Estimated by a model fitted to DFT

surrogate HSE06 gives a single P atom replacing Al next to Mo on the Al sublattice in α-Al2O3 a fixed-charge binding energy for Mo_Al(+2) + P_Al(+2) → Mo_Al–P_Al(+4) of -1.39 eV.